Rough figures, taken from calculations and perturbed at random

crystal; symmetry; case; method; remark; result
α-Al2O3; -; vacant Al site directly beside F at a site normally held by O; approximate HSE06; v_Al can rearrange into a lower defect; binding energy (positive if they attract) (F_O(+1) + v_Al(-1) → F_O–v_Al(0)) 1.69 eV
wurtzite AlN; -; Be substituting for Al with one Zn atom in place of a host Al atom as its nearest neighbour; approximate HSE06; -; charge-conserving binding energy for Be_Al(0) + Zn_Al(-1) → Be_Al–Zn_Al(-1) 0.19 eV
alpha-quartz SiO2; P3221; C on Si's site next to interstitial Cu; approximate HSE06; "the host may rearrange around C_Si–Cu_i(-1); C_Si–Cu_i can rearrange into a lower defect; the host may rearrange around Cu_i(-1)"; charge-conserving binding energy for C_Si(0) + Cu_i(-1) → C_Si–Cu_i(-1) 2.04 eV
monoclinic HfO2; -; nearest-neighbour configuration of Si occupying one Hf site and the Si_Hf substitutional defect; approximate HSE06; -; reaction energy gain for Si_Hf(0) + Si_Hf(0) → Si_Hf–Si_Hf(0) 0.44 eV